Estimated by a model fitted to DFT

formula	symmetry	case	method	remark	result
quartz (SiO2)	P3221	interstitial N in the first coordination shell of substitutional Mg on the Si site	ML-predicted HSE06	shallow levels aren't counted	+1/0 level, VBM-referenced 2 eV
monoclinic HfO2	-	Sr on the Hf site paired with a K interstitial	surrogate HSE06	shallow levels aren't counted	(+2/+1) level measured from the valence band maximum 0.31 eV
rutile SnO2	P42/mnm	As on Sn's site next to interstitial Li	surrogate HSE06	shallow levels aren't counted	+2/0 thermodynamic level (from VBM) 2.28 eV
monoclinic ZrO2	-	single Y atom replacing Zr next to an interstitial Mn atom	ML-HSE06	shallow levels aren't counted	E(0/-1) − E_VBM 3.7 eV